Predictions of a model fitted to DFT for real and hypothetical materials (not calculations)

crystal, symmetry, theory, result
Ti3Co2SiSn2, R-3m, ML-DFT (r2SCAN), E(lowest non-FM order) − E(FM) 0 meV per magnetic atom
Li4Ga4TeSe7, P-6c2, ML-r2SCAN+rVV10, volume per atom 23.8 Å³/atom